Predictions of a model fitted to DFT for real and hypothetical materials:

Within ML-r²SCAN, NbAlO3 (P-1) (at T = 300 K) is found to have a κL along c of 21.5 W/mK.